Neural-network predictions for known or invented materials.

MgNiTiAs3O12 [No. 161]
functional: ML-r2SCAN+U
d ln μ/d ln V of the magnetic moment μ: 0.63

Pt2Re2Si [No. 65]
functional: ML-r2SCAN meta-GGA
d ln μ/d ln V of the magnetic moment μ: 4.93

Mn5Sc6SiC3 [No. 47]
functional: ML-r2SCAN meta-GGA
d ln μ/d ln V of the magnetic moment μ: 1.19

Ni5Cr [No. 189]
functional: ML-r2SCAN meta-GGA
d ln μ/d ln V of the magnetic moment μ: 1.36